ZnIn2TeSe3 (space group P1), point defect I_Se, in the growth that favours it most / ML-r2SCAN+rVV10 with HSE06 band edges (remark: further charges may be stable) / formation energy E_f of the defect with charge -1 for a Fermi level at the top of the valence band: 3.34 eV
spinel Sc2MnSe4, point defect Sr_Sc, in the growth that favours it most / ML-r2SCAN+rVV10 with HSE06 band edges (remark: further charges may be stable) / formation energy E_f of the defect with charge -1 for a Fermi level at the top of the valence band: 1.85 eV
Bi4Sb2O11 (space group P-1), point defect N_O, in the growth that favours it most / ML-r2SCAN with HSE06 band edges (remark: further charges may be stable) / formation energy E_f of the defect with charge -1 for a Fermi level at the top of the valence band: 4.75 eV
zinc telluride (ZnTe) (space group P6_3mc), point defect F_Te, in the growth that favours it most / ML-r2SCAN+rVV10 with HSE06 band edges (remark: further charges may be stable) / formation energy E_f of the defect with charge -1 for a Fermi level at the top of the valence band: 3.34 eV